Neither calculated nor measured, every value below is a machine-learned model's estimate of what the named method would find. Some random noise has been added.

The ML-DFT-HSE06 value of the binding energy (energy cost of separating the pair) for neutral defects for a nearest-neighbor Sb_Al–Sb_O pair in θ-alumina (C2/m) is about 4.3 eV.
We report the ML-DFT-HSE06 pair binding energy (neutral defects, positive if bound) for substitutional zirconium on the germanium site paired with interstitial lithium in zinc-blende Si0.5Ge0.5 (No. 216, ordered alloy structure) as 1.0 eV.
ML-r2SCAN+rVV10 predicts the relaxed separation energy per unit area for Ag(111)/MoB(110) (α-MoB structure) with 2.7 titanium atoms per square nanometre between film and substrate (remark: this method has passed no lab check, and failed one on pairs that react) to be 2.0 J/m2.
Method: ML-DFT-HSE06; property: binding energy (neutral defects, isolated defects minus complex); structure: P on Ge's site next to Sr on Ge's site in diamond-cubic Ge (Fd-3m); value: 1.9 eV.
If you need the binding energy (positive if they attract) (between neutral defects) for the complex formed by a substitutional O dopant and an interstitial Mo atom in germanium (Ge), ML-DFT-HSE06 gives about 2.5 eV.
The ML-DFT-r2SCAN segregation energy (minimum dopant energy over interface sites minus its energy within the semiconductor) for the tungsten interstitial at the interface between Sc3RuC4 and Si(110) (remark: an idealized interface) is -1.88 eV.
The binding energy Eb (positive = bound) for neutral defects obtained with ML-DFT-HSE06 for a selenium–antimony defect pair (Se(As)–Sb(As)) in CuAu-type In₀.₅Ga₀.₅As (ordered arrangement of the alloy atoms) is 0.3 eV.
ML-DFT-HSE06 puts the binding energy (positive if they attract) (between neutral defects) for a Ge-on-La substitution adjacent to an Ag-on-La substitution (Ge$_\text{La}$–Ag$_\text{La}$) in rhombohedral perovskite LaAlO$_{3}$ at 2.9 eV.
Method: ML-DFT-r2SCAN; property: relaxed work of separation (impurity left on the energetically preferred surface); structure: Cr(110) in contact with TaC(110) (rock salt structure) across an interface containing 5.9 atoms of nitrogen per square nanometre (remark: not checked against measurements); value: 3.5 J/m2.
When F on Si's site next to interstitial Pd in diamond cubic Si (Fd-3m) is treated with ML-DFT-HSE06, the pair binding energy (energy cost of separating the pair) for neutral defects is 2.87 eV.
The entry for the complex formed by the zinc interstitial and a scandium-for-germanium substitution in zinc-blende Si0.5Ge0.5 (an ordered alloy) records the ML-DFT-HSE06 E_bind for neutral pair from neutral constituents (positive = bound) as 3.81 eV.
ML-DFT-HSE06 | As on Si's site next to interstitial Ag in zinc-blende SiGe (F-43m, an ordered alloy) | Eb (isolated defects minus complex) for neutral pair from neutral constituents | 0.0 eV
In the case of a Nb-on-La substitution complexed with the Al interstitial (Nb$_{\mathrm{La}}$–Al$_{\mathrm{i}}$) in hexagonal La$_2$O$_3$, the complex binding energy for neutral pair from neutral constituents (> 0 is attractive) from ML-DFT-HSE06 is 1.3 eV.
Going by ML-DFT-r2SCAN, the separation energy per unit area (after relaxation, impurity kept on the side that minimizes the energy) for the Cu(111)-on-Ta2C(01-12) (anti-CdI2 structure) interface carrying boron at an areal density of 4.4 nm^-2 (remark: not checked against measurements) should be 3.41 J/m2.
